Estimates from a network trained on simulations for possibly hypothetical materials (not simulated directly).

With ML-HSE06 with spin-orbit coupling where it matters, averaged at 300 K, over all directions, we obtain for NaAuThTe₃ (space group Cmcm) (carriers: holes) an average effective mass of holes with the HSE06 hybrid functional of 0.53 m₀.
With ML-r²SCAN+rVV10, we obtain for BaAg2Te2 (space group Pnma) a hole mass of 0.49 m₀.
With ML-r²SCAN+U, we obtain for Sr5MnS6 (space group C2/m) a hole mass of 5.4 m₀.
With ML-r²SCAN+rVV10, we obtain for Cs₂SnBr₆ (space group Fm3̄m) a hole mass of 1.78 m₀.
Calculations on TaTi₂Nb₇Pb₆O₃₀ (space group P1) with ML-r2SCAN meta-GGA yield a hole mass of 1.78 m₀.
Calculations on CsRb₃Cd₂Ge₂Se₈ (space group I4̄2m) with ML-r²SCAN+rVV10 yield a hole mass of 1.67 m₀.
With ML-r²SCAN+U, we obtain for Ac₂V₂FePtO₁₁ (space group P3̄m1) a hole mass of 8.5 m₀.
With ML-r²SCAN+U, we obtain for Cs₂UBr₄F₂ (space group C2/m) a hole mass of 16.3 m₀.
Calculations on Ag₂NiGeS₄ (space group C2) with ML-r2SCAN meta-GGA yield a hole mass of 1.32 m₀.
Calculations on Na₃Ni₂SbO₆ (space group P1̄) with ML-r²SCAN+U yield a hole mass of 8.4 m₀.
Calculations on AlAg₃B₂S₆ (space group P3̄) with ML-r²SCAN+rVV10 yield a hole mass of 1.44 m₀.
With ML-r2SCAN meta-GGA, we obtain for (NH₄)₂SO₄ (space group Pnma) a hole mass of 14.2 m₀.
Calculations on NaIrSe₂ (space group P6₃/mmc) (carriers: holes) with ML-HSE06 with spin-orbit coupling where it matters, averaged at 300 K yield an average effective mass of holes with the HSE06 hybrid functional of 1.12 m₀.
With ML-r²SCAN+U, we obtain for Li₁₇Ti₈AlMo₄O₃₀ (space group P2₁) a hole mass of 8.7 m₀.
With ML-r2SCAN meta-GGA, we obtain for CdInGaO4 (space group P21/m) a hole mass of 2.12 m₀.
With ML-r²SCAN+rVV10, we obtain for CsRb2Ge2Br7 (space group C2/m) a hole mass of 0.185 m₀.